Machine-learning estimates (not simulated directly).

According to ML-r²SCAN, AlGdO₃ (#62) has an α_V/3 at 300 K of 7 10⁻⁶/K.
According to ML-r²SCAN, Sc6Fe8Ge5B2 (P-62m) has an α_V/3 at 300 K of 10 10⁻⁶/K.
At the ML-r²SCAN level, BaLu2ZnO5 (Pnma) shows an α_V/3 at 300 K of 10 10⁻⁶/K.
At the ML-r2SCAN, quasi-harmonic to first order level, Nb2AuC (P63/mmc) shows a r²SCAN orientation-averaged coefficient of linear thermal expansion at 300 K of 7 10⁻⁶/K.
According to ML-r²SCAN, Ca₂N₃P (#15) has an α_V/3 at 300 K of 10 10⁻⁶/K.
According to ML-r2SCAN+rVV10, Ba₅Fe₆S₁₂Te₃ (#9) has an α_V/3 at 300 K of 14 10⁻⁶/K.
At the ML-r2SCAN, quasi-harmonic to first order level, B₂FeO₆Y (#15) shows a r²SCAN orientation-averaged coefficient of linear thermal expansion at 300 K of 6 10⁻⁶/K.
At the ML-r²SCAN level, Al₂Bi₃O₉Tm (#4) shows an α_V/3 at 300 K of 8 10⁻⁶/K.
At the ML-r2SCAN, quasi-harmonic to first order level, FePuRh₂ (#63) shows a r²SCAN orientation-averaged coefficient of linear thermal expansion at 300 K of 11 10⁻⁶/K.
According to ML-r2SCAN, quasi-harmonic to first order, Hf3N2 (P63mc) has a r²SCAN orientation-averaged coefficient of linear thermal expansion at 300 K of 6 10⁻⁶/K.
At the ML-r²SCAN level, SrAl4Si3 (Cmcm) shows an α_V/3 at 300 K of 13 10⁻⁶/K.
According to ML-r2SCAN, quasi-harmonic to first order, Ga₂InLa₈ (#71) has a r²SCAN orientation-averaged coefficient of linear thermal expansion at 300 K of 13 10⁻⁶/K.
At the ML-r2SCAN, quasi-harmonic to first order level, GeInTi₆ (#187) shows a r²SCAN orientation-averaged coefficient of linear thermal expansion at 300 K of 9 10⁻⁶/K.
According to ML-r2SCAN, quasi-harmonic to first order, Ce5Rh2Pb (I4/mcm) has a r²SCAN orientation-averaged coefficient of linear thermal expansion at 300 K of 13 10⁻⁶/K.
At the ML-r²SCAN level, Ge₃MnO₂₄P₆Sr₂ (#2) shows an α_V/3 at 300 K of 8 10⁻⁶/K.
According to ML-r2SCAN, quasi-harmonic to first order, NaY2Al3Se8 (P-31c) has a r²SCAN orientation-averaged coefficient of linear thermal expansion at 300 K of 11 10⁻⁶/K.